Surrogate-model predictions

[estimated r2SCAN+rVV10] titanium silicon carbide (0001)/TiIr3 (110) junction: interfacial work of separation = 5.9 J m-2
[estimated r2SCAN+rVV10] titanium trialuminide (001)/indium (101) junction: interfacial work of separation = 2.2 J m-2
[estimated r2SCAN+rVV10] YMg (111)/Na4OI2 (001) junction (remark: this method failed a lab check: work of separation): interfacial work of separation = 0.45 J m-2
[estimated r2SCAN+rVV10] Ir(111) on TiC(001) (rock salt structure) (remark: this method has passed no lab check, and failed one on pairs that react): interfacial work of separation = 3.47 J m-2
[estimated r2SCAN+rVV10] vanadium (111)/tin (110) junction: interfacial work of separation = 3.3 J m-2
[estimated r2SCAN+rVV10] P-62m TaN(10-10) on Fm-3m ScSe(100): interfacial work of separation = 2.73 J m-2
[estimated r2SCAN+rVV10] P63/mmc MnAs(10-11) on P63/mmc Cr2AlC(0001): interfacial work of separation = 3.64 J m-2
[estimated r2SCAN+rVV10] Fm-3m Ir(111) on R-3c RhF3(01-12) (remark: this method failed a lab check: work of separation): interfacial work of separation = 1.48 J m-2
[estimated r2SCAN+rVV10] R-3m As(0001) on P6/mmm BaAg5(0001): interfacial work of separation = 0.96 J m-2
[estimated r2SCAN+rVV10] cobalt digermanide (201)/Y3Ge4 (001) junction: interfacial work of separation = 2.21 J m-2
[estimated r2SCAN+rVV10] yttrium (0001) on a Ti-ended 211 MAX-type Ti2AlN (0001) substrate (remark: this method has passed no lab check, and failed one on pairs that react): interfacial work of separation = 3.31 J m-2
[estimated r2SCAN+rVV10] titanium (10-11)/calcium cyanamide (01-12) junction (remark: this method failed a lab check: work of separation): interfacial work of separation = 1.39 J m-2